{"compound": "Ca4P3SCl4", "space_group": "P-1", "method": "ML-r²SCAN", "estimated Eg [eV]": 1.40}
{"compound": "TaNbMo4", "space_group": "Cmmm", "method": "ML-r²SCAN", "estimated Eg [eV]": 0.00}
{"compound": "Mg2Zn7Ga4Ag2Sn", "space_group": "P-6m2", "method": "ML-r²SCAN", "estimated Eg [eV]": 0.00}
{"compound": "Sc2SbTe12Ir3", "space_group": "P-1", "method": "ML-PBEsol", "estimated Eg [eV]": 0.00}